## film of barium zirconate (100) (Pm-3m) on CuRhO2(01-12) (R-3m)
ML-r2SCAN+rVV10 with HSE06 band edges results
VBO (BaZrO3 relative to CuRhO2): -1.54 eV

## film of sodium chloride (100) (Fm-3m) on RbHoSe2(10-11) (R-3m)
ML-r2SCAN+rVV10 with HSE06 band edges results
remark: 4f levels left out
VBO (NaCl relative to RbHoSe2): -2.73 eV

## Pm-3m CsCl(110) on P42/nmc HfO2(100)
ML-r2SCAN+rVV10 with HSE06 band edges results
VBO (CsCl relative to HfO2): -0.57 eV

## film of aluminum nitride (0001)B (P6_3mc) on magnesium germanium arsenide (100) (I-42d)
ML-r2SCAN+rVV10 with HSE06 band edges results
VBO (AlN relative to MgGeAs2): -2.62 eV

## film of zinc hexafluorostannate (01-12) (R-3) on aluminum arsenide (110) (F-43m)
ML-r2SCAN+rVV10 with HSE06 band edges results
VBO (ZnSnF6 relative to AlAs): -5.18 eV

## film of thorium disulfide (001) (Pnma) on ruthenium diarsenide (001) (Pnnm), coincidence cell 3
ML-r2SCAN+rVV10 with HSE06 band edges results
VBO (ThS2 relative to RuAs2): -0.84 eV

## I4/mmm RbAgO(110) on R-3m Ca2PI(10-14), fit 2
ML-r2SCAN+rVV10 with HSE06 band edges results
VBO (RbAgO relative to Ca2PI): -1.79 eV

## film of cesium lead fluoride (100) (Pm-3m) on zirconium diselenide (0001) (P-3m1)
ML-r2SCAN+rVV10 with HSE06 band edges results
VBO (CsPbF3 relative to ZrSe2): 0.62 eV